# Output of a DFT surrogate for known or invented materials (not simulated directly)

BaGe(TaO$_4$)$_2$ (space group P6$_3$/m) / ML-hybrid DFT (HSE06) (remark: without LO-TO splitting) / top optical phonon: 927 cm⁻¹
Ca2Cr2Bi2O11 (space group P21/c) / ML-DFT (r2SCAN) / mean lattice thermal conductivity with one isotope of each element at 300 K by the Boltzmann equation in r2SCAN: 1.0 W/(m K)
Ca5Nd3Mg3Ti2Nb3O24 (space group Pc) / ML-DFT (r2SCAN) / mean lattice thermal conductivity with one isotope of each element at 300 K by the Boltzmann equation in r2SCAN: 2.5 W/(m K)
Sr$_2$BiV$_3$O$_{11}$ (space group P$\bar{1}$), O-site F, in the growth that favours it most / ML-r2SCAN with HSE06 band edges (remark: further charges may be stable) / formation energy with Fermi level in mid gap: 0.2 eV
bilayer of CuSe$_2$I / ML-r2SCAN+rVV10 (remark: this method failed a lab check) / work of separation: 0.28 J/m²
KCo$_{24}$Ge$_{26}$ (space group P$\bar{6}$2m) / ML-DFT (r2SCAN) / bulk modulus: 106 GPa
Cu2MnAlTe4 (space group I-42m) / ML-hybrid DFT (HSE06) / estimated band gap: 0.0 eV
zinc cyanamide (ZnCN$_2$) (space group R$\bar{3}$m) / ML-HSE06+D3 / estimated band gap: 3.7 eV
amorphous Ta$_2$O$_5$-SiO$_2$-TiO$_2$ (33.6 mol% SiO$_2$ and 6.4 mol% TiO$_2$, balance Ta$_2$O$_5$) / ML-DFT (r2SCAN) (remark: a learned potential made the glass) / static dielectric constant: 14
Fe$_3$Sn$_3$As$_4$ (space group P$\bar{3}$), As_Sn–Sn_As double antisite, charge: 0 / ML-r2SCAN+rVV10 / energy to exchange two nearby atoms: 0.8 eV
Be$_4$Ag$_4$Te$_3$Se$_4$ (space group Pmc2$_1$), temperature: 300 / ML-DFT (r2SCAN) / mean lattice thermal conductivity with one isotope of each element at 300 K by the Boltzmann equation in r2SCAN: 1.0 W/(m K)
Tb6FeBi2 (space group P-62m), (20-21) surface / ML-DFT (r2SCAN) / work function: 3.2 eV
La$_3$Pd$_2$Si$_3$ (space group Cmcm) / ML-DFT (r2SCAN) / resistivity at 300 K: 117 μΩ cm
CaInB (space group Pmc2$_1$) / ML-DFT (r2SCAN) / estimated band gap: 0.0 eV
K$_2$Se$_2$O$_7$ (space group I4/mmm) / ML-DFT (r2SCAN) / static permittivity: 5.9
Fe$_5$Ga$_3$C (space group Pmm2) / ML-hybrid DFT (HSE06) / estimated band gap: 0.0 eV